According to ML-r²SCAN+U, Cu3MgMn4O12 (space group Im-3, cubic) has a modulus of rigidity (G) of 123 GPa.

According to ML-r²SCAN, ZrVCrMo2C3 (space group Fmm2, orthorhombic) has a modulus of rigidity (G) of 145 GPa.